ML-r2SCAN predicts that monoclinic ScHfS3 (C2/m) has an estimated bandgap energy of 0.0 eV.